ML estimates for materials that may not exist (not simulated directly)

Task: estimate the ML-HSE06 with spin–orbit coupling result for InxGa1−xAs (x = 0.4375)/In0.3125Al0.6875As0.5625Sb0.4375 on GaAs(001) (remark: this method failed a lab check).
Answer: valence band offset Ev(In0.4375Ga0.5625As) − Ev(In0.3125Al0.6875As0.5625Sb0.4375) -0.28 eV

Q: What does ML-HSE06 with spin–orbit coupling give for Si1−xGex (x = 0.0625)/Si1−xGex (x = 0.625) on Si(001) (remark: this method failed a lab check)?
A: The valence band offset Ev(Si0.9375Ge0.0625) − Ev(Si0.375Ge0.625) is -0.60 eV.

Q: What does ML-HSE06 with spin–orbit coupling give for InxGa1−xAs (x = 0.125)/Al0.4375Ga0.5625As0.4375P0.5625 on GaAs(001) (remark: this method failed a lab check)?
A: The valence band offset Ev(In0.125Ga0.875As) − Ev(Al0.4375Ga0.5625As0.4375P0.5625) is 0.48 eV.

Task: estimate the ML-HSE06 with spin–orbit coupling result for AlxGa1−xN (x = 0.1875)/zinc oxide on GaN(10−10) (remark: this method failed a lab check).
Answer: valence band offset Ev(Al0.1875Ga0.8125N) − Ev(ZnO) -0.18 eV

Q: What does ML-HSE06 with spin–orbit coupling give for In0.25Ga0.75As0.1875Sb0.8125/InAs1−xSbx (x = 0.125) on GaSb(110) (remark: this method failed a lab check)?
A: The valence band offset Ev(In0.25Ga0.75As0.1875Sb0.8125) − Ev(InAs0.875Sb0.125) is 0.40 eV.

Task: estimate the ML-HSE06 with spin–orbit coupling result for In0.375Al0.0625Ga0.5625P/In0.625Al0.125Ga0.25As0.25P0.75 on GaAs(001) (remark: this method failed a lab check).
Answer: valence band offset Ev(In0.375Al0.0625Ga0.5625P) − Ev(In0.625Al0.125Ga0.25As0.25P0.75) -0.17 eV

Task: estimate the ML-HSE06 with spin–orbit coupling result for GaAs1−xSbx (x = 0.625)/AlxGa1−xSb (x = 0.375) on AlSb(110) (remark: this method failed a lab check).
Answer: valence band offset Ev(GaAs0.375Sb0.625) − Ev(Al0.375Ga0.625Sb) 0.11 eV

Task: estimate the ML-HSE06 with spin–orbit coupling result for zinc oxide/In0.1875Al0.375Ga0.4375N on GaN(0001) (remark: this method failed a lab check).
Answer: valence band offset Ev(ZnO) − Ev(In0.1875Al0.375Ga0.4375N) 0.15 eV

Q: What does ML-HSE06 with spin–orbit coupling give for InxGa1−xAs (x = 0.5625)/indium arsenide on In0.4375Al0.5625As(001) (remark: this method failed a lab check)?
A: The valence band offset Ev(In0.5625Ga0.4375As) − Ev(InAs) is -0.14 eV.

Q: What does ML-HSE06 with spin–orbit coupling give for GaAs0.375P0.625/In0.25Al0.5Ga0.25As0.0625P0.9375 on Al0.75Ga0.25As(110) (remark: this method failed a lab check)?
A: The valence band offset Ev(GaAs0.375P0.625) − Ev(In0.25Al0.5Ga0.25As0.0625P0.9375) is 0.46 eV.

Task: estimate the ML-HSE06 with spin–orbit coupling result for ZnS/InP on ZnS(001) (remark: this method failed a lab check).
Answer: valence band offset Ev(ZnS) − Ev(InP) -1.44 eV

Q: What does ML-HSE06 with spin–orbit coupling give for In0.125Al0.0625Ga0.8125Sb/InxAl1−xSb (x = 0.5) on AlAs(110) (remark: this method failed a lab check)?
A: The valence band offset Ev(In0.125Al0.0625Ga0.8125Sb) − Ev(In0.5Al0.5Sb) is 0.10 eV.

Task: estimate the ML-HSE06 with spin–orbit coupling result for indium arsenide/In0.875Ga0.125As0.125P0.875 on ZnTe(110) (remark: this method failed a lab check).
Answer: valence band offset Ev(InAs) − Ev(In0.875Ga0.125As0.125P0.875) 0.23 eV

Q: What does ML-HSE06 with spin–orbit coupling give for Si1−xGex (x = 0.59375)/Si1−xSnx (x = 0.5) on Si(110) (remark: this method failed a lab check)?
A: The valence band offset Ev(Si0.40625Ge0.59375) − Ev(Si0.5Sn0.5) is -0.37 eV.

Task: estimate the ML-HSE06 with spin–orbit coupling result for AlP1−xSbx (x = 0.25)/GaAs1−xPx (x = 0.4375) on GaAs(001) (remark: this method failed a lab check).
Answer: valence band offset Ev(AlP0.75Sb0.25) − Ev(GaAs0.5625P0.4375) -0.20 eV

Q: What does ML-HSE06 with spin–orbit coupling give for GaAs1−xSbx (x = 0.75)/zinc selenide on ZnSe(001) (remark: this method failed a lab check)?
A: The valence band offset Ev(GaAs0.25Sb0.75) − Ev(ZnSe) is 1.83 eV.